These calculated values have been blurred a little, so none is exact

{"compound": "gallium(III) arsenide", "space_group": "F-43m", "system": "Zr hopping between interstitial positions, zinc-blende, 2+ charge state, unpaired electrons: 2", "method": "approximate r2SCAN", "remark": "The search reached its limit of time before it had tried every likely hop, so a lower path is likelier than usual; If the spin changes on the way, to 0 unpaired electrons, the barrier in r2SCAN could be as low as 1.20 eV; If the spin changes on the way, to 0 unpaired electrons, the barrier in HSE06 could be as low as 1.32 eV", "energy barrier for three-dimensional migration [eV]": 1.66}
{"compound": "titania", "space_group": "I41/amd", "system": "Cl hopping between interstitial positions, anatase, 1+ charge state", "method": "approximate HSE06", "migration barrier within the (0 0 1) plane [eV]": 0.83}
{"compound": "AlAs", "space_group": "F-43m", "system": "H migration by the interstitial mechanism, zinc-blende, charge +1", "method": "approximate HSE06", "energy barrier for three-dimensional migration [eV]": 0.52}
{"compound": "zinc telluride", "space_group": "F-43m", "system": "Cl hopping between interstitial positions, zinc-blende, 1- charge state", "method": "approximate r2SCAN", "energy barrier for three-dimensional migration [eV]": 1.04}
{"compound": "ZrO2", "space_group": "P21/c", "system": "Co migration by the interstitial mechanism, monoclinic, charge +3, unpaired electrons: 2", "method": "approximate r2SCAN", "remark": "If the spin changes on the way, to 4 unpaired electrons, the barrier in r2SCAN could be as low as 2.93 eV", "migration barrier within the (1 0 0) plane [eV]": 3.05}
{"compound": "lithium tantalate", "space_group": "R3c", "system": "vacancy-assisted diffusion of substitutional F on O sites, rhombohedral, 1+ charge state", "method": "approximate r2SCAN", "Em (along [1 2 -1] and possibly other directions) [eV]": 2.34}
{"compound": "aluminum nitride", "space_group": "P63mc", "system": "vacancy-assisted diffusion of substitutional Fe on Al sites, wurtzite, 3- charge state, unpaired electrons: 5", "method": "approximate HSE06", "migration barrier within the (0 0 1) plane [eV]": 2.39}
{"compound": "MgO", "space_group": "Fm-3m", "system": "F migration by the vacancy mechanism, rock-salt, on O's site, paired with a vacancy of O, charge +1", "method": "approximate r2SCAN", "remark": "At the highest saddle the closed shell isn't the lowest electronic state", "energy barrier for three-dimensional migration [eV]": 4.29}